Surrogate-model predictions

Formula	Symmetry	Case	Method	Result
zircon-type HfO$_{4}$Si	-	Ge incorporated on the Hf sublattice adjacent to Re incorporated on the Si sublattice (GeHf–ReSi)	ML-estimated DFT-HSE06	binding energy E$_{b}$ (($\mathrm{Ge_{Hf}}$–$\mathrm{Re_{Si}}$)′ formed from $\mathrm{Ge_{Hf}}$′ + $\mathrm{Re_{Si}}^{×}$, energy released on pairing) 1.36 eV
Si-I	-	C on a lattice site adjacent to Sc on a lattice site (CSi–ScSi)	ML-estimated DFT-HSE06	binding energy E$_{b}$ (neutral defects, energy released on pairing) 0.91 eV
hexagonal GaN	-	Sn incorporated on the Ga sublattice adjacent to Y incorporated on the Ga sublattice (SnGa–YGa)	ML-predicted DFT-HSE06	binding energy E$_{b}$ (p-type limit, E$_{F}$ = E$_{v}$, energy released on pairing) -0.03 eV
anatase O$_{2}$Ti	-	Sn incorporated on the Ti sublattice adjacent to a Ti vacancy (SnTi–VTi)	ML-predicted DFT-HSE06	binding energy E$_{b}$ (neutral defects, energy released on pairing) 0.28 eV
bixbyite In2O3	Ia-3	Ti on In's site next to interstitial vanadium (V, which isn't a vacancy)	ML-DFT-HSE06	binding energy E$_{b}$ (n-type limit, E$_{F}$ = E$_{c}$, energy released on pairing) -0.11 eV
3C-CSi	F$\bar{4}$3m	Cl incorporated on the C sublattice adjacent to Sn incorporated on the C sublattice (ClC–SnC)	estimated DFT-HSE06	binding energy E$_{b}$ (($\mathrm{Cl_{C}}$–$\mathrm{Sn_{C}}$)$^{•••}$ formed from $\mathrm{Cl_{C}}^{•••}$ + $\mathrm{Sn_{C}}^{×}$, energy released on pairing) 0.03 eV
monoclinic HfO$_{2}$	P2$_{1}$/c	Mg incorporated on the Hf sublattice adjacent to Na incorporated on the Hf sublattice (MgHf–NaHf)	ML-estimated DFT-HSE06	binding energy E$_{b}$ (($\mathrm{Mg_{Hf}}$–$\mathrm{Na_{Hf}}$)′′′′′ formed from $\mathrm{Mg_{Hf}}$′′ + $\mathrm{Na_{Hf}}$′′′, energy released on pairing) -1.1 eV
zincblende GeSi	-	interstitial Co adjacent to interstitial O ($\mathrm{Co_{i}}$–$\mathrm{O_{i}}$), an ordered alloy	ML-DFT-HSE06	binding energy E$_{b}$ (p-type limit, E$_{F}$ = E$_{v}$, energy released on pairing) 0.38 eV